Estimates, from a fitted model

ML-estimated lattice thermal conductivity [W/(m K)]
CoDyTi | 5.7
Mn2N2Zn | 9
NaAlSn3Te5 | 0.49
Co0.99Ir0.01Sb2 | 5.4
Ba0.9Ru3.25Pt0.75Sb12 | 1.7
YbBe2Sb2 | 6.5
CrLiSe2 | 2.0
Sr0.94Fe3.6Ru0.4Sb12.08 | 1.6
LuAl2Co | 6.7
FeMnSb | 3.1
Sr0.98Fe3.92Co0.08Sb12.08 | 1.7
Al2As6Ba5 | 1.0
Te0.68Gd0.17Sn4Sb12 (Im-3) | 0.8
As1.9Ga0.1Se3 | 0.9
CoSn0.98As0.02 | 3.2
Ag2AsSe3 | 0.29
Li6SiTl (Fm-3m, cubic) | 1.6
Mg2Ni5Sb7Si2 | 2.7
Ba3GaSb3 | 0.8
Ho3Rh4Sn13 | 1.8
SiS0.4O1.6 (P3121) | 4.7
Ca0.96Fe3.88Os0.12Ge11.94 | 2.5
InSnTe3 | 0.76
Ga2Se4Sn | 1.5
Eu3ZnCd2Sb4 | 0.65
Yb0.235Zr0.705Fe4Sb12.07 | 1.2
GeIn3SbSe7 | 0.74
PtRhSb6 | 2.7
CuRh2Se3.5Te0.5 (Fd-3m, cubic) | 4.3
BNi2Sm2 | 4.5
As3GeS7Sb | 1.1
AsOPd | 4.3